Surrogate-model predictions

ML-predicted HSE06 predicts that a complex of arsenic at a nitrogen site and a cobalt interstitial in wurtzite AlN (P63mc) (remark: shallow levels aren't counted) has a location of ε(+1/0) above the valence band edge of 4.42 eV.
estimated HSE06 predicts that As substituting for Ga as a nearest neighbour of Ta substituting for Ga in zinc-blende GaAs (F-43m) (remark: shallow levels aren't counted) has a transition level above valence band (+3/+2) of 0.06 eV.
surrogate HSE06 gives F on Sb's site next to P on Ga's site in zinc-blende GaSb (F-43m) (remark: shallow levels aren't counted) a thermodynamic charge transition level (0/-1) from the valence band of 0.76 eV.
surrogate HSE06 predicts that a nearest-neighbor pair of a Be_i interstitial and a Ga atom occupying a Si site in SiGe, ordered as zinc blende (the real alloy is random) (remark: shallow levels aren't counted) has an energy of the +1/-1 transition above the valence band top of 0.77 eV.
surrogate HSE06 predicts that a complex of an extra H atom between lattice sites and substitutional In on the Hf site at nearest-neighbour separation in ferroelectric orthorhombic HfO2 (remark: shallow levels aren't counted) has a location of ε(0/-2) above the valence band edge of 4.23 eV.
ML-estimated HSE06 predicts that As substituting for N next to a Co atom at an interstitial site in wurtzite GaN (remark: shallow levels aren't counted) has a thermodynamic charge transition level (+2/+1) from the valence band of 1.43 eV.
ML-HSE06 gives a pair made of a substitutional gallium impurity at the aluminum site and vanadium at an interstitial site in sapphire (alumina) (remark: shallow levels aren't counted) a trap level Et − Ev (3+/2+) of 2.26 eV.
ML-predicted HSE06 predicts that Zn substituting for Si in the first coordination shell of interstitial F in 4H-SiC (P63mc) (remark: shallow levels aren't counted) has a transition level above valence band (+1/0) of 0.11 eV.
ML-estimated HSE06 predicts that a complex of substitutional scandium on the tin sublattice and an extra, interstitial hydrogen atom in rutile SnO2 (remark: shallow levels aren't counted) has a +1/0 thermodynamic level (from VBM) of 0.45 eV.
ML-estimated HSE06 predicts that sulfur in place of one oxygen atom next to a silicon atom at an interstitial site in alpha-quartz SiO2 (remark: shallow levels aren't counted) has a 0/-1 ionization level above the VBM of 6.29 eV.